Surrogate-model predictions

Q: What does ML-r²SCAN+rVV10 give for CdCl2(0001) [R-3m] covered by TaNi3(001) [Pmmn] (remark: this method failed a lab check: work of separation)?
A: The interface separation energy is 0.5 J m-2.

Q: What does ML-r²SCAN+rVV10 give for Sr(111) on NaTaO3(010) (orthorhombic perovskite structure) (remark: this method failed a lab check: a work of adhesion's change between two substrates)?
A: The work of interfacial separation per unit area is 1 J m-2.

Task: estimate the ML-r²SCAN+rVV10 result for FeCo(110) [Pm-3m] covered by Nb2Se(100) [C2/m].
Answer: interface separation energy 3.1 J m-2

Q: What does ML-r²SCAN+rVV10 give for TiS3(001) [P21/m] covered by AcH2(110) [Fm-3m] (remark: this method failed a lab check: work of separation)?
A: The interface separation energy is 1.8 J m-2.

Task: estimate the ML-r²SCAN+rVV10 result for MgBr2(0001) [P-3m1] covered by MgSb2O6(001) [P42/mnm].
Answer: interface separation energy 0.3 J m-2

Task: estimate the ML-r²SCAN+rVV10 result for Ti3Al(0001) [P63/mmc] covered by NbIr3(111) [Pm-3m].
Answer: interface separation energy 5.8 J m-2

Task: estimate the ML-r²SCAN+rVV10 result for Be(0001) on a Si3N4(10−10) (β-silicon nitride type) substrate (remark: this method failed its lab check).
Answer: work of interfacial separation per unit area 2.1 J m-2

Q: What does ML-r²SCAN+rVV10 give for Pd3Te2(021) [Cmcm] covered by Hf2Te(100) [C2/m]?
A: The interface separation energy is 2 J m-2.

Q: What does ML-r²SCAN+rVV10 give for K3As(10-11) [P63/mmc] covered by Zr3Te(100) [I-4] (remark: this method failed a lab check: work of separation)?
A: The interface separation energy is 1.2 J m-2.

Task: estimate the ML-r²SCAN+rVV10 result for KZnF3(110) [Pm-3m] covered by MgSe(100) [Fm-3m].
Answer: interface separation energy 0.8 J m-2

Task: estimate the ML-r²SCAN+rVV10 result for Ag3Sn(021) [Pmmn] covered by Ru5Si3(100) [Pbam].
Answer: interface separation energy 2.7 J m-2

Task: estimate the ML-r²SCAN+rVV10 result for RbDyS2(0001) [R-3m] covered by BaTe(100) [Fm-3m].
Answer: interface separation energy 0.2 J m-2

Task: estimate the ML-r²SCAN+rVV10 result for Na2O(111) [Fm-3m] covered by Ag(111) [Fm-3m] (remark: this method failed a lab check: work of separation).
Answer: interface separation energy 0.5 J m-2

Q: What does ML-r²SCAN+rVV10 give for ZrAl3(001) [I4/mmm] covered by ZrRh3(110) [Pm-3m]?
A: The interface separation energy is 5.4 J m-2.

Task: estimate the ML-r²SCAN+rVV10 result for Fm-3m Pd(100) on P-6m2 WC(10-10).
Answer: interface separation energy 4.2 J m-2

Task: estimate the ML-r²SCAN+rVV10 result for SrCaSn(100) [Pnma] covered by Cd(10-10) [P63/mmc] (remark: this method failed a lab check: work of separation).
Answer: interface separation energy 1.2 J m-2

Task: estimate the ML-r²SCAN+rVV10 result for CeO2(110) [Fm-3m] covered by Cu2SnTe3(010) [Imm2] (remark: this method failed a lab check: work of separation).
Answer: interface separation energy 0.4 J m-2

Q: What does ML-r²SCAN+rVV10 give for AgI(110) [F-43m] covered by GdScO3(100) [Pnma]?
A: The interface separation energy is 0.5 J m-2.

Q: What does ML-r²SCAN+rVV10 give for ZnS(0001)A [P63mc] covered by Ti(0001) [P63/mmc] (remark: this method failed a lab check: work of separation)?
A: The interface separation energy is 2.5 J m-2.

Q: What does ML-r²SCAN+rVV10 give for Tb2O2Te(103) [I4/mmm] covered by PbTiO3(100) [P4mm]?
A: The interface separation energy is 1.7 J m-2.

Task: estimate the ML-r²SCAN+rVV10 result for SnSe(111) [Cmcm] covered by TbZn(110) [Pm-3m] (remark: this method failed a lab check: work of separation).
Answer: interface separation energy 1.7 J m-2

Q: What does ML-r²SCAN+rVV10 give for Pt(100) [Fm-3m] covered by Nb2AlC(0001) [P63/mmc]?
A: The interface separation energy is 6.6 J m-2.

Q: What does ML-r²SCAN+rVV10 give for Ta(110) on a C40-structured VSi2(0001) substrate (remark: this method has passed no lab check, and failed one on pairs that react)?
A: The work of interfacial separation per unit area is 5 J m-2.

Task: estimate the ML-r²SCAN+rVV10 result for RuSi(110) [P213] covered by PtSe2(0001) [P-3m1] (remark: this method failed a lab check: work of separation).
Answer: interface separation energy 1 J m-2